README: all listed values are machine-learned estimates of what the stated method would give and should not be cited as calculations or measurements. Some random noise has been added.

Result for a defect pair of a Fe-for-Al substitution and Ag at an interstitial site (Fe_Al–Agᵢ) in B3 AlAs, ML-HSE06 hybrid DFT level, E_b (neutral pair from neutral constituents, isolated defects minus complex): 0.5 eV.
Within the ML-r2SCAN meta-GGA approximation, the interfacial work of separation for a film of Cd(0001) on scheelite-type BaWO₄(001) with a sheet density of 7.9e14 O atoms per cm² at the interface (remark: not checked against measurements) takes the value about 0.64 J m⁻².
The pairing energy (neutral defects, positive means attraction) for a nearest-neighbor B_{Ga}–Cr_{i} pair in Ga1 In1 O4 Zn1 (P2/m, alloy with ordered site occupancy), according to ML-HSE06 hybrid DFT, is 2.4 eV.
ML-r2SCAN+rVV10 | the Sc(0001)/ζ-Fe2N-type W₂C(111) interface after the addition of H at 10.2 atoms per nm² (remark: this method has passed no lab check, and failed one on pairs that react) | work of separation (relaxed separated slabs minus the joined interface, per unit area, with the impurity on its preferred side) | about 3.3 J m⁻²
At the ML-HSE06 hybrid DFT level, the binding energy (positive if they attract) (between neutral defects) for F_Ge–Cu_Ge in diamond-cubic germanium is 1.14 eV.
For the tellurium–bismuth complex (Te_N–Bi_N) in wurtzite GaN (P6₃mc, #186), we find the ML-HSE06 hybrid DFT binding energy (neutral defects, positive if bound) to be 0.4 eV.
Within the ML-HSE06 hybrid DFT approximation, the binding energy (positive if they attract) (between neutral defects) for interstitial Ni next to interstitial Pt in diamond cubic Si (Fd-3m) takes the value 1.24 eV.
